Estimates for ideal, clean interfaces

## nickel monoaluminide (110) on a lithium chloride (001) substrate
ML-estimated r2SCAN+rVV10 results
remark: this method failed a lab check: a work of adhesion's change between two substrates
interfacial cleavage energy: 0.27 J/m²

## trigonal titanium ditelluride (0001) deposited on α-Al(100)
ML-estimated r2SCAN+rVV10 results
work of separation (WoS): 0.58 J/m²

## Pm-3m Ti3AlC(100) on P-43m Cu3NbSe4(100)
ML-estimated r2SCAN+rVV10 results
remark: this method failed a lab check: work of separation
work of separation (WoS): 2.04 J/m²

## hexagonal zinc oxide (112̄0) deposited on hexagonal aluminum nitride (112̄0)
ML-estimated r2SCAN+rVV10 results
work of separation (WoS): 4.48 J/m²

## tetragonal dititanium nitride (110) deposited on orthorhombic nickel monosilicide (001)
ML-estimated r2SCAN+rVV10 results
work of separation (WoS): 4.43 J/m²

## P42/nmc ZrO2(100) on P-31m PbSb2O6(10-11)
ML-estimated r2SCAN+rVV10 results
work of separation (WoS): 1.66 J/m²

## tetragonal Zr₃Te(110) deposited on cubic silicon(110)
ML-estimated r2SCAN+rVV10 results
remark: this method failed a lab check: work of separation
work of separation (WoS): 4.24 J/m²

## orthorhombic calcium titanate (001) deposited on cubic copper tantalum selenide (110)
ML-estimated r2SCAN+rVV10 results
work of separation (WoS): 0.86 J/m²